Neural-network predictions for possibly hypothetical materials.

| Formula | Space group | Theory | Electron polaron effective mass [m_0] |
|---|---|---|---|
| monoclinic Pb3(SeO3)2Cl2 | C2/c, no. 15 | ML-r2SCAN | 1.49 |
| orthorhombic Rb2PtO2 (rubidium platinum oxide) | Immm, no. 71 | ML-r²SCAN+rVV10 and r²SCAN | 3.58 |
| monoclinic Ge2Sb3Cl5O3F26 | C2/c, no. 15 | ML-r²SCAN+rVV10 and r²SCAN | 12.8 |
| trigonal Be2Al2Se2S3 | P-3m1, no. 164 | ML-r²SCAN+rVV10 and r²SCAN | 0.69 |
| triclinic Ba3Al4O9 (barium aluminum oxide) | P-1, no. 2 | ML-r2SCAN | 0.81 |
| monoclinic KV3O6(SeO3)2 | Cm, no. 8 | ML-r2SCAN | 11.3 |
| trigonal Be7SiN6 | P-3m1, no. 164 | ML-r2SCAN | 0.60 |
| monoclinic K3Dy2YC6O18 | C2/c, no. 15 | ML-r2SCAN | 8.8 |
| monoclinic Fr2Mg3F8 (francium magnesium fluoride) | C2/m, no. 12 | ML-r2SCAN | 1.41 |
| orthorhombic SmInS3 (samarium indium sulfide) | Pna21, no. 33 | ML-r2SCAN | 1.31 |
| orthorhombic MgZrN2 (magnesium zirconium nitride) | Pnna, no. 52 | ML-r2SCAN | 0.65 |
| hexagonal Y2S2Se | P63/mmc, no. 194 | ML-r2SCAN | 0.80 |
| Nb7Bi7S3N2O29 | Fmm2 | ML-r2SCAN | 3.41 |
| hexagonal La2O2(CN2) (lanthanum oxycyanamide) | P63/mmc, no. 194 | ML-r2SCAN | 3.98 |
| Ba4Ga5AlO12Te | I-4 | ML-r2SCAN | 0.62 |
| Y3AsO3 | C2/m | ML-r2SCAN | 2.51 |
| ScK(CO3)2 | C2/c | ML-r2SCAN | 5.1 |
| tetragonal K2LiSbS4 | I-42m, no. 121 | ML-r²SCAN+rVV10 and r²SCAN | 1.31 |
| tetragonal AgMg2ScS4 (silver magnesium scandium sulfide) | I-42m, no. 121 | ML-r2SCAN | 1.24 |
| orthorhombic V3N5 (vanadium nitride) | Cmcm, no. 63 | ML-r2SCAN | 0.78 |
| cubic Zn8Se7S | F-43m, no. 216 | ML-r2SCAN | 0.144 |
| trigonal CaMg2P2 (calcium magnesium phosphide) | P-3m1, no. 164 | ML-r²SCAN+rVV10 and r²SCAN | 0.50 |
| tetragonal Mg2SeS | P-4m2, no. 115 | ML-r²SCAN+rVV10 and r²SCAN | 0.285 |
| monoclinic Ge2Al2TeSe3 | C2, no. 5 | ML-r2SCAN | 0.43 |